# Approximate values from a learned model for real and hypothetical materials

CsGaS₃ [P2₁/c] was studied in ML-DFT-r2SCAN (remark: without LO-TO splitting), where its highest zone-center phonon frequency equals 486 cm-1.

Pa₆Sb₈P₆Rh₉ [Pnma] was studied in ML-DFT-r2SCAN (remark: without LO-TO splitting), where its highest zone-center phonon frequency equals 357 cm-1.

Within ML-DFT-r2SCAN, W₂IrB₆ [Cmcm] (remark: without LO-TO splitting) is found to have a highest zone-center phonon frequency of 835 cm-1.

LiBeTiF7 [R3] was studied in ML-DFT-r2SCAN (remark: without LO-TO splitting), where its highest zone-center phonon frequency equals 926 cm-1.

Within ML-r2SCAN0, Ba2HfOS3 [Pnnm] (remark: without LO-TO splitting) is found to have a highest zone-center phonon frequency of 604 cm-1.

Ca₂Fe₂O₅ [Ima2] was studied in ML-r2SCAN+U (remark: without LO-TO splitting), where its highest zone-center phonon frequency equals 726 cm-1.

Ba₂MoF₇ [P1] was studied in ML-r2SCAN+U (remark: without LO-TO splitting), where its highest zone-center phonon frequency equals 533 cm-1.

Tl₂HgGeTe₄ [I4̄2m] was studied in ML-r2SCAN+rVV10 (remark: without LO-TO splitting), where its highest zone-center phonon frequency equals 219 cm-1.

CdZnPF [P4/nmm] was studied in ML-DFT-r2SCAN (remark: without LO-TO splitting), where its highest zone-center phonon frequency equals 344 cm-1.

CsKTl₂O₄ [Pmn2₁] was studied in ML-DFT-r2SCAN (remark: without LO-TO splitting), where its highest zone-center phonon frequency equals 541 cm-1.

Mg(N₃)₂·6H₂O [Fmmm] was studied in ML-DFT-r2SCAN (remark: without LO-TO splitting), where its highest zone-center phonon frequency equals 3476 cm-1.

Within ML-DFT-r2SCAN, N₃Si₂ [P4/mbm] (remark: without LO-TO splitting) is found to have a highest zone-center phonon frequency of 1203 cm-1.

Within ML-r2SCANh, Sn₂Ta₂O₉ [C2/c] (remark: without LO-TO splitting) is found to have a highest zone-center phonon frequency of 902 cm-1.

Within ML-DFT-r2SCAN, SrZn3F8 [Cm] (remark: without LO-TO splitting) is found to have a highest zone-center phonon frequency of 518 cm-1.

Within ML-DFT-r2SCAN, LiYbF4 [I41/a] (remark: without LO-TO splitting) is found to have a highest zone-center phonon frequency of 512 cm-1.

BeB₂O₄ [I4̄] was studied in ML-r2SCANh (remark: without LO-TO splitting), where its highest zone-center phonon frequency equals 1088 cm-1.

ZnTeO₄·H₂O [C2/c] was studied in ML-DFT-r2SCAN (remark: without LO-TO splitting), where its highest zone-center phonon frequency equals 3360 cm-1.

CaMg₂Se₃ [P3̄m1] was studied in ML-DFT-r2SCAN (remark: without LO-TO splitting), where its highest zone-center phonon frequency equals 302 cm-1.

GaFePbO₄ [R3m] was studied in ML-DFT-r2SCAN (remark: without LO-TO splitting), where its highest zone-center phonon frequency equals 700 cm-1.

NdZnSbO [P4/nmm] was studied in ML-HSEsol (remark: without LO-TO splitting), where its highest zone-center phonon frequency equals 453 cm-1.

Sr₄TiTe₃O₁₂ [R3̄m] was studied in ML-r2SCAN+U (remark: without LO-TO splitting), where its highest zone-center phonon frequency equals 797 cm-1.

CdI₂ [P6̄2m] was studied in ML-r2SCAN+rVV10 (remark: without LO-TO splitting), where its highest zone-center phonon frequency equals 150 cm-1.

Nb3Ga [Pm-3n] was studied in ML-DFT-r2SCAN (remark: without LO-TO splitting), where its highest zone-center phonon frequency equals 221 cm-1.

Within ML-DFT-r2SCAN, SrPr₂CdO₅ [I4/mcm] (remark: without LO-TO splitting) is found to have a highest zone-center phonon frequency of 613 cm-1.